| Crystal | Space group | Method | Imaginary part of the interband dielectric function at 0.5 eV |
|---|---|---|---|
| Ni<sub>2</sub>SnZn | #225 | ML-r2SCAN | 5.3 |
| GeRh<sub>2</sub>Y<sub>5</sub> | #140 | ML-r2SCAN | 62 |
| Ag<sub>2</sub>AlCu<sub>8</sub> | #12 | ML-r2SCAN | 78 |
| Ge<sub>6</sub>Ir<sub>7</sub>RuSr<sub>4</sub>Zr<sub>2</sub> | #11 | ML-r2SCAN | 43.6 |